crystal & space group & case & theory & mean lattice thermal conductivity with one isotope of each element at 300 K by the Boltzmann equation in r2SCAN [W/(m K)] \\
\hline
rhombohedral ordered Ba0.5Sr0.5O & R-3m & temperature: 300 & ML-r2SCAN meta-GGA & 3.8 \\